# Learned estimates of DFT results for possibly hypothetical materials (not calculations)

Compound	Space group	Functional	Room-temperature resistivity [μΩ cm]
tetragonal Y4Ru3In	P4/mmm, tetragonal	ML-r2SCAN	13.0